These calculated values have been blurred a little, so none is exact.

If approximate LDA (Quantum ESPRESSO, on a learned potential's structure, mesh ang: 32) is used for a Σ5(310) grain boundary in molybdenum with sulfur segregated to interstitial site 1, the resulting segregation energy per defect is about -2.5 eV.
According to approximate r2SCAN meta-GGA, the grain boundary segregation energy for the lowest-energy site for hydrogen in iridium at 550 K equals about -0.8 eV.
In approximate dielectric-dependent hybrid + SOC, the barrier height for holes going from β-Al0.75Ga1.25O3 to β-Al1.25Ga0.75O3 associated with β-Al0.75Ga1.25O3/β-Al1.25Ga0.75O3 on β-Al1.5Ga0.5O3(−201) (remark: this method failed a lab check: barrier for holes) is about 0.15 eV.
At the approximate PBE0 level, the association energy for C_Si (q = 0) + V_N (q = +1) -> (C_Si–V_N) (q = +1) (positive means attraction) for a C substitutional on Si neighboring the N vacancy in beta-silicon nitride (remark: C_Si–v_N can rearrange into a lower defect) is 2.77 eV.
Property: energy difference ΔE when replacing P in the fourth InP atomic layer, measured from the main interface site; system: a substitutional Te impurity (As or P site) at the In0.5Al0.5As/InP(001) interface (areal density 1.43 × 10¹⁴ cm⁻²); approximate r2SCAN meta-GGA value: about 0.0 eV.
The segregation energy relative to the bulk that approximate r2SCAN (VASP, relaxed) assigns to the S dopant occupying void site 1, surrounded by 2 Ti and 3 Si atoms, in the film of amorphous-Ti0.50Si0.50-on-Si contact sample 11 is -2.41 eV.
Approximate r2SCAN meta-GGA segregation energy per defect for a Σ9(221) grain boundary in Co with S in hole 1: about -0.86 eV.
What does approximate r2SCAN meta-GGA give for the (0 1 0) in-plane migration barrier (upper bound) of Li_i migration in ordered ferroelectric HZO (1+ charge state)? about 1.45 eV.
In the approximate r2SCAN meta-GGA description of a Mg substitutional on Ga neighboring the N vacancy in GaN (gallium nitride), the ΔE relative to the closest pair (lowest found, q = +2, d = 3.74 Å) is about 0.6 eV.
The approximate HSE06 hybrid DFT association energy for neutral pair from neutral constituents (positive means attraction) for an Al substitutional on Si neighboring an O-on-N antisite defect in sinoite (disilicon dinitride oxide) is 5.5 eV.
Within approximate r2SCAN meta-GGA, the (2 0 -1) in-plane migration barrier (upper bound) for vacancy-assisted diffusion of substitutional C on O sites in β-gallium oxide (neutral charge state) comes to 2.67 eV.
The approximate dielectric-dependent hybrid + SOC value of the barrier height for electrons going from LaScO3 to KTaO3 for the LaScO3/KTaO3 interface, pseudomorphic on LaAl0.5Lu0.5O3(001) (remark: this method failed a lab check: barrier for electrons) is -2.54 eV.
For the N vacancy neighboring a H interstitial in zinc-blende boron nitride (remark: the atom fills the vacancy; v_N–H_i can rearrange into a lower defect; v_N can rearrange into a lower defect), approximate HSE06 hybrid DFT gives the association energy for Fermi level in the middle of the gap (positive means attraction) as about 3.3 eV.
Note on a Be substitutional on Ga neighboring a Mn substitutional on Ga in GaN (gallium nitride): association energy for Be_Ga (q = -1) + Mn_Ga (q = -1) -> (Be_Ga–Mn_Ga) (q = -2) (positive means attraction) with approximate HSE06 hybrid DFT is about -0.38 eV.
Approximate HSE06 hybrid DFT association energy for neutral pair from neutral constituents (positive means attraction) for a Sr substitutional on Hf neighboring a Sr substitutional on Hf in m-hafnium oxide (remark: the host may rearrange around Sr_Hf–Sr_Hf(0); the host may rearrange around Sr_Hf(0)): about 2.03 eV.
The highest saddle-point energy for solute jumps obtained with approximate HSE06 hybrid DFT for vacancy-assisted diffusion of substitutional Fe on Sc sites in bixbyite scandium oxide (3- charge state, unpaired electrons: 5) is about 1.80 eV.
